Approximate values from a learned model for real and hypothetical materials.

monoclinic As6 La1 S15 Sr3 (P21/m, monoclinic) by ML-r2SCAN+rVV10 -> energy spacing of the two uppermost valence bands 0.006 eV
rhombohedral As3 Cs1 O12 Zr2 (R-3c, rhombohedral) by ML-r2SCAN meta-GGA -> energy spacing of the two uppermost valence bands 0.003 eV